Machine-learning estimates, not calculations

estimated HSE06 run on monoclinic HfO2, nearest-neighbour pair of the Ba_Hf substitutional defect and the As-on-Hf substitution (remark: shallow levels aren't counted) finished: ε(+1/-1) − E_V = 1.5 eV
ML-r2SCAN run on Al2O3 [C2/m], Ag migration by the interstitial mechanism, θ-phase, charge 0 finished: migration barrier = 0.18 eV
estimated HSE06 run on 4H-SiC [P63mc], nearest-neighbour configuration of interstitial H and one I atom in place of a host Si atom (remark: shallow levels aren't counted) finished: E_C − ε(+1/0) = 1.25 eV
ML-estimated HSE06 run on alpha-quartz SiO2 [P3221], P_Si-S_O complex finished: binding energy (positive if they attract) (P_Si(+1) + S_O(0) → P_Si–S_O(+1)) = 0.24 eV
estimated HSE06 run on Si-I, S_Si-Co_i complex finished: binding energy with the Fermi level at mid-gap = 0.56 eV
estimated HSE06 run on monoclinic ZrO2, first-neighbour pair formed by a single Fe interstitial and Ta substituting for Zr finished: binding energy (positive if they attract) (Ta_Zr(+1) + Fe_i(+1) → Ta_Zr–Fe_i(+2)) = -0.15 eV